Machine-learning estimates, not calculations

1. 3C-SiC [F-43m, #216], diffusion of carbon-site oxygen via carbon vacancies, charge state +1: surrogate DFT-r2SCAN migration barrier 4.5 eV
2. m-HfO2, pair made of nitrogen at the oxygen position and nickel in an interstitial position (N(O)–Ni(i)): ML-estimated DFT-HSE06 (remark: shallow levels aren't counted) E(4+/3+) - E_VBM 0.93 eV
3. wurtzite AlN [P63mc], Sc on Al's site next to interstitial vanadium (V, which isn't a vacancy): ML-DFT-HSE06 association energy (> 0 is attractive) for EF = Ev + Eg/2 0.44 eV
4. monoclinic ZrO2, pair made of tin at the zirconium position and nitrogen in an interstitial position (Sn(Zr)–N(i)): ML-estimated DFT-HSE06 (remark: shallow levels aren't counted) E_CBM - E(3+/2+) 4.02 eV
5. C [Fd-3m, #227], pair made of a substitutional germanium atom and a substitutional tellurium atom (Ge(C)–Te(C)): ML-predicted DFT-HSE06 association energy (> 0 is attractive) for (Ge(C)-Te(C))•• from Ge(C)× + Te(C)•• -1.61 eV
6. diamond-cubic Si [Fd-3m, #227], barium diffusing interstitially, charge state +2: ML-estimated DFT-r2SCAN migration barrier 1.25 eV
7. HfZrO4 [Pc], Mn on Hf's site next to interstitial O, an ordered alloy: ML-DFT-HSE06 association energy (> 0 is attractive) for (Mn(Hf)-O(i))′′′′′ from Mn(Hf)′′′ + O(i)′′ -0.2 eV
8. cubic BN, pair made of sulfur at the nitrogen position and yttrium at the boron position (S(N)–Y(B)): ML-estimated DFT-HSE06 association energy (> 0 is attractive) for EF = Ev + Eg/2 -0.18 eV
9. alpha-Al2O3 [R-3c], Cu on Al's site next to a vacancy of Al: surrogate DFT-HSE06 association energy (> 0 is attractive) for (Cu(Al)-V(Al))′′′′′ from Cu(Al)′′ + V(Al)′′′ -1.71 eV
10. alpha-GaN, pair made of tin at the gallium position and potassium in an interstitial position (Sn(Ga)–K(i)): surrogate DFT-HSE06 association energy (> 0 is attractive) for neutral pair from neutral constituents -0.23 eV